Surrogate-model predictions

At the estimated HSE06 level, a pair made of As at the O position and Be at the Ga position in β-gallium oxide in C2/m, no. 12 shows an association energy (As_{O}⁻ + Be_{Ga}⁻ → (As_{O}-Be_{Ga})²⁻, positive means attraction) of -0.31 eV.
According to ML-predicted HSE06, a pair made of Fe at the Ga position and Nb at the Ga position in zincblende gallium arsenide has an association energy (Fe_{Ga}⁻ + Nb_{Ga}⁺ → (Fe_{Ga}-Nb_{Ga})⁰, positive means attraction) of 0.41 eV.
At the ML-estimated HSE06 level, a pair made of Be at the Cu position and Ge at the Cu position in cuprite cuprous oxide shows an association energy (Be_{Cu}⁰ + Ge_{Cu}⁺ → (Be_{Cu}-Ge_{Cu})⁺, positive means attraction) of 0.22 eV.
At the ML-estimated HSE06 level, a pair made of Cd at the Si position and Ga at the O position in low quartz (silica) shows an association energy (Fermi energy at the valence band edge, positive means attraction) of 6.02 eV.
At the ML-estimated HSE06 level, a pair made of K at the Hf position and Sn at the Hf position in orthorhombic hafnium oxide in Pca2₁, no. 29 shows an association energy (K_{Hf}³⁻ + Sn_{Hf}²⁻ → (K_{Hf}-Sn_{Hf})⁵⁻, positive means attraction) of -0.51 eV.
At the ML-predicted HSE06 level, a pair made of N at the Sb position and Mn in an interstitial position in zincblende gallium antimonide shows an association energy (N_{Sb}⁰ + Mnᵢ⁺ → (N_{Sb}-Mnᵢ)⁺, positive means attraction) of 0.5 eV.
According to ML-predicted HSE06, As on N's site next to a vacancy of O in Si2N2O in Cmc21 has an association energy (As_{N}⁰ + Vac_{O}²⁻ → (As_{N}-Vac_{O})²⁻, positive means attraction) of 1.69 eV.
According to ML-predicted HSE06, F on O's site next to interstitial O in MgO in Fm-3m has an association energy (Fermi energy at the valence band edge, positive means attraction) of -0.61 eV.